| Compound | Functional | Remark | Unrelaxed interfacial separation energy per unit area [J/m²] |
|---|---|---|---|
| largely disordered RhTi/a-Al₂O₃ | ML-DFT (r2SCAN) | a learned potential made the glass | 3.72 |
| largely disordered CdSc on amorphous Al2O3 | ML-DFT (r2SCAN) | a learned potential made the glass | 3.44 |
| Cu₃Pt/a-SiO₂ | ML-DFT (r2SCAN) | a learned potential made the glass | 0.54 |
| HfV/a-ZrO₂, interfacial oxygen 4.5 nm⁻² | ML-DFT (r2SCAN) | a learned potential made the glass | 3.91 |
| crystalline Mo3TaN4 on amorphous Al2O3 with 2 O/nm² between them | ML-DFT (r2SCAN) | a learned potential made the glass | 2.77 |
| Mo₃Zr/a-Al₂O₃, interfacial oxygen 4.5 nm⁻² | ML-DFT (r2SCAN) | a learned potential made the glass | 2.58 |
| Mo on amorphous HfSiO4 | ML-DFT (r2SCAN) | a learned potential made the glass | 1.69 |
| MgW/a-ZrO₂ | ML-DFT (r2SCAN) | a learned potential made the glass | 2.13 |
| TaSi/a-ZrO₂, interfacial oxygen 2 nm⁻² | ML-DFT (r2SCAN) | a learned potential made the glass | 3.03 |
| HfIn on amorphous SiO2 | ML-DFT (r2SCAN) | a learned potential made the glass | 0.46 |
| La₃Sb/a-ZrO₂, interfacial oxygen 2 nm⁻² | ML-DFT (r2SCAN) | a learned potential made the glass | 4.04 |
| crystalline RhTaC₂/a-ZrO₂ | ML-DFT (r2SCAN) | a learned potential made the glass | 1.76 |
| Pb₃Ta/a-SiO₂ | ML-DFT (r2SCAN) | a learned potential made the glass | 0.04 |
| Zr₃Lu/a-HfO₂ | ML-DFT (r2SCAN) | a learned potential made the glass | 3.76 |
| In3Be on amorphous Al2O3 | ML-DFT (r2SCAN) | a learned potential made the glass | 0.84 |
| Cd₃Os/a-ZrO₂ | ML-DFT (r2SCAN) | a learned potential made the glass | 0.62 |
| Ba3Ti on amorphous HfO2 with 7 O/nm² between them | ML-DFT (r2SCAN) | a learned potential made the glass | 2.91 |
| Al₃Tl/a-SiO₂ | ML-DFT (r2SCAN) | a learned potential made the glass | 0.35 |
| Zn₃Y/a-Al₂O₃ | ML-DFT (r2SCAN) | a learned potential made the glass | 2.03 |
| Ni₃Zr/a-Al₂O₃, interfacial oxygen 4.5 nm⁻² | ML-DFT (r2SCAN) | a learned potential made the glass | 2.96 |
| largely disordered Ni₃Hf/a-ZrO₂, interfacial oxygen 7 nm⁻² | ML-DFT (r2SCAN) | a learned potential made the glass | 3.74 |
| crystalline MoAlN₂/a-ZrO₂ | ML-DFT (r2SCAN) | a learned potential made the glass | 2.81 |
| crystalline NbAlC₂/a-Al₂O₃ | ML-DFT (r2SCAN) | a learned potential made the glass | 2.40 |
| largely disordered Co3Zn on amorphous HfO2 | ML-DFT (r2SCAN) | a learned potential made the glass | 1.60 |
| Cu₃Bi/a-HfSiO₄ | ML-DFT (r2SCAN) | a learned potential made the glass | 0.19 |
| Ag3Ga on amorphous SiO2 | ML-DFT (r2SCAN) | a learned potential made the glass | 0.11 |
| SiTc/a-ZrO₂ | ML-DFT (r2SCAN) | a learned potential made the glass | 1.66 |
| Au3Mn on amorphous Al2O3 with 4.5 O/nm² between them | ML-DFT (r2SCAN) | a learned potential made the glass | 2.33 |
| Ti3Si on amorphous SiO2 | ML-DFT (r2SCAN) | a learned potential made the glass | 2.31 |
| Os₃Ti/a-HfO₂ | ML-DFT (r2SCAN) | a learned potential made the glass | 3.09 |
| crystalline AlN/a-HfO₂ | ML-DFT (r2SCAN) | a learned potential made the glass | 2.93 |
| MnMo/a-ZrO₂ | ML-DFT (r2SCAN) | a learned potential made the glass | 3.00 |